Estimates for ideal, clean interfaces

compound & method & remark & interfacial work of separation [J m-2] \\
\hline
YCu₅(0001)/Pb(111) interface & ML-estimated r²SCAN+rVV10 & - & 1.86 \\
In(101)/Co₂FeAl(110) interface & ML-estimated r²SCAN+rVV10 & - & 2.15 \\
monoclinic Ga₂O₃(100)/RbYS₂(112̄0) interface & ML-estimated r²SCAN+rVV10 & - & 0.71 \\
YbIn(110)/CaS(100) interface & ML-estimated r²SCAN+rVV10 & this method failed a lab check: work of separation & 0.73 \\
PdCu₃(110)/CuGaS₂(110) interface & ML-estimated r²SCAN+rVV10 & this method failed a lab check: work of separation & 1.8 \\
Y₃Ge₅(001)/SrTiO₃(100) interface & ML-estimated r²SCAN+rVV10 & this method failed a lab check: work of separation & 1.13 \\
P-3m1 Ti2O(0001) on R-3m Ba3Nb2O8(0001) & ML-estimated r²SCAN+rVV10 & this method failed a lab check: work of separation & 0.49 \\
Ti₂O(0001)/ZrTe₃(001) interface & ML-estimated r²SCAN+rVV10 & - & 2.29 \\
cubic CdSe(110)/NaBr(110) interface & ML-estimated r²SCAN+rVV10 & - & 0.62 \\
TaIr₃(111)/Mn₂Au(001) interface & ML-estimated r²SCAN+rVV10 & - & 4.11 \\
YbHg(100)/SrCl₂(111) interface & ML-estimated r²SCAN+rVV10 & this method failed a lab check: work of separation & 0.35 \\
R-3m Bi(01-12) on Fd-3m Ag2MoO4(110) & ML-estimated r²SCAN+rVV10 & this method failed a lab check: work of separation & 0.84 \\